Within ML-HSE06 + SOC, the InGaP (In content 81.25%)/InP heterojunction grown on In0.5Ga0.5As(001) (remark: this method failed a lab check) is found to have a conduction band step from In0.8125Ga0.1875P to InP of -0.04 eV.
Within ML-DFT (PBEsol), the (011) facet of MnRuAs (space group Pnma) is found to have a vacuum work function of 4.45 eV.
Within an ML model of a dielectric-dependent hybrid + SOC, the Ba0.5Sr0.5HfO3/LaYO3 heterojunction grown on KTaO3(001) (remark: this method failed a lab check) is found to have a valence band step from LaYO3 to Ba0.5Sr0.5HfO3 of -0.41 eV.
Within an ML model of the study of a defect (r2SCAN+rVV10, against HSE06's band edges), interstitial H in MgCdSi2As4 (space group I-4) (remark: further charges may be stable) is found to have a defect formation energy E_f (EF at midgap, most favorable chemical potentials) of 1.69 eV.
K2NaIrF6 (space group Fm-3m) was studied in ML-r2SCAN meta-GGA, where its predicted electronic band gap equals 2.93 eV.
The (111) facet of YZrNbO6 (space group Pban) (from the bulk band edges) was studied in ML-HSE06 hybrid DFT, where its ionisation energy equals 7.84 eV.
Within ML-GW (G0W0 from r2SCAN), ZnTa2N4 (space group Pm) is found to have a predicted electronic band gap of 1.75 eV.
Within ML-r2SCAN meta-GGA, Hf in Al at 900 K is found to have a grain boundary segregation free energy of -0.32 eV.
the AlGaN2(0001)/HfPt3 interface was studied in ML-r2SCAN meta-GGA, where its interface energy equals 1.67 J/m².
The (112) surface of NaScO2 (space group I41/amd) (from the bulk band edges) was studied in ML-r2SCAN meta-GGA, where its ionisation energy equals 5.20 eV.
The (10-1) facet of Zr2SnO5 (space group P21/m) was studied in ML-r2SCAN+rVV10, where its surface energy σ equals 0.73 J/m².
ScTa2Ti2N6 (space group Imma) was studied in ML-r2SCAN meta-GGA, where its predicted electronic band gap equals 0.00 eV.